Surrogate-model predictions

ML-predicted HSE06 run on monoclinic ZrO2, interstitial O atom immediately neighbouring substitutional Se on the O site (remark: shallow levels aren't counted) finished: transition level above valence band (+4/+2) = 0.95 eV
surrogate HSE06 run on tungstenite (WS2) (P63/mmc), substitutional Si on the S sublattice next to a Li interstitial finished: binding energy, neutral complex from neutral partners = 1.49 eV
ML-HSE06 run on 4H-SiC, Se on Si's site next to interstitial Be (remark: shallow levels aren't counted) finished: ε(+1/0) above the valence band maximum = 2.06 eV
surrogate HSE06 run on rutile SnO2 (P42/mnm), Nb atom occupying a Sn site next to a Si_Sn substitution finished: energy released by the reaction Nb_Sn(+1) + Si_Sn(+1) → Nb_Sn–Si_Sn(+2) = -0.03 eV
estimated r2SCAN run on ZnTe (F-43m), interstitial Ti atoms carrying total charge +3, zinc-blende finished: migration barrier = 1.41 eV
ML-estimated HSE06 run on Hf0.5Zr0.5O2 in hafnia's polar orthorhombic form, with Hf and Zr in alternate (001) planes, B_Hf-C_Hf complex finished: binding energy of the pair in charge state 0 = 1.2 eV
ML-predicted HSE06 run on zinc-blende ZnS (F-43m), Cu_i defect next to a single Ag atom replacing Zn finished: neutral-state association energy = 3.25 eV
ML-estimated HSE06 run on ferroelectric orthorhombic HfO2, S_O-Na_i complex finished: binding energy (positive if they attract) (Fermi level at the conduction band's bottom) = 0.55 eV
ML-predicted r2SCAN run on MgO (Fm-3m), Mn_int(+1), rock-salt finished: migration enthalpy = 0.39 eV
estimated HSE06 run on fluorite CaF2, Cu_i defect in the first coordination shell of an interstitial Mn atom (remark: shallow levels aren't counted) finished: ε(+1/0) above the valence band maximum = 7.62 eV
ML-HSE06 run on beta-Ga2O3, Ca_Ga-Cr_i complex (remark: shallow levels aren't counted) finished: transition level for 0/-1 relative to the VBM = 4.12 eV
surrogate HSE06 run on α-GaN, P atom occupying a Ga site next to a C interstitial finished: charge-conserving binding energy for P_Ga(+2) + C_i(-1) → P_Ga–C_i(+1) = 2.18 eV
estimated r2SCAN run on Y2O3 (Ia-3), interstitial P atom [+5], bixbyite finished: rate-limiting migration barrier = 2.98 eV
ML-HSE06 run on zinc-blende GaAs, Al occupying one Ga site directly beside an empty Ga lattice site (remark: shallow levels aren't counted) finished: -1/-2 level relative to the VBM = 0.45 eV
estimated HSE06 run on alpha-Al2O3, C_Al-Sc_Al complex finished: defect-pair binding energy for C_Al(-1) + Sc_Al(0) → C_Al–Sc_Al(-1) = 0.73 eV
estimated HSE06 run on C-type Sc2O3, one C atom in place of a host O atom as a nearest neighbour of one C atom in an interstitial position finished: binding energy for C_O(+1) + C_i(+1) → C_O–C_i(+2) = 4.16 eV
surrogate HSE06 run on crystalline InGaZnO4, with Ga and Zn ordered in rows, Be_Zn-Sr_Zn pair (remark: shallow levels aren't counted) finished: thermodynamic charge transition level (+2/+1) from the valence band = 0.04 eV
estimated HSE06 run on wurtzite AlN, Cd on Al's site next to Mn on Al's site finished: binding energy at E_F = the conduction band's bottom = -0.51 eV
ML-estimated HSE06 run on germanium, one Bi atom in place of a host Ge atom immediately neighbouring O at an interstitial site finished: charge-neutral pair binding energy = 0.01 eV
ML-predicted HSE06 run on diamond cubic Si (Fd-3m), V_Si-Co_i pair finished: equilibrium binding energy at the valence band's top = 0.91 eV
ML-estimated HSE06 run on C (Fd-3m), interstitial C next to a Na atom at an interstitial site (remark: shallow levels aren't counted) finished: ε(0/-1) above the valence band maximum = 3.5 eV
estimated HSE06 run on bulk 2H-MoS2, nearest-neighbor pair of a missing S atom and a Si atom occupying a Mo site finished: neutral binding energy = 0.55 eV
ML-predicted r2SCAN run on Si2N2O (Cmc21), Mg migration by the interstitial mechanism, orthorhombic, charge 0 finished: hopping barrier for long-range diffusion = 0.68 eV
ML-HSE06 run on quartz (SiO2) (P3221), complex of an Al atom occupying a Si site and Li in place of one Si atom finished: binding energy (positive if they attract) (Al_Si(-1) + Li_Si(0) → Al_Si–Li_Si(-1)) = 1.17 eV
ML-estimated HSE06 run on c-BN, first-neighbour pair formed by Sn on the B sublattice and substitutional F on the N site (remark: shallow levels aren't counted) finished: transition level above valence band (-2/-3) = 5.74 eV
ML-estimated HSE06 run on c-BAs, Be_i-H_i complex finished: complex binding energy with E_F at mid-gap = 0.7 eV
estimated HSE06 run on zinc-blende ZnSe, 1NN complex of one Ta atom in place of a host Zn atom with Cu substituting for Zn finished: binding energy (positive if they attract) (Fermi level at mid-gap) = 0.48 eV
surrogate r2SCAN run on CdTe (F-43m), Br migration by the vacancy mechanism, zinc-blende, on Te's site, paired with a vacancy of Te, charge +1 finished: hopping barrier for long-range diffusion = 1.57 eV
ML-HSE06 run on zinc-blende GaP (F-43m), complex of Mg at a site normally held by Ga and substitutional F on the P site at nearest-neighbour separation (remark: shallow levels aren't counted) finished: 0/-1 thermodynamic level (from VBM) = 1.47 eV
ML-predicted HSE06 run on β-Si3N4, one Al atom in place of a host Si atom immediately neighbouring Sr occupying one Si site (remark: shallow levels aren't counted) finished: -2/-3 thermodynamic level (from VBM) = 3 eV
surrogate r2SCAN run on InP (F-43m), N migration by the interstitial mechanism, zinc-blende, charge -3 finished: hopping barrier for long-range diffusion = 1.54 eV
surrogate r2SCAN run on Cu2O (Pn-3m), interstitial Hf atoms [+4], cuprite finished: migration barrier = 1.07 eV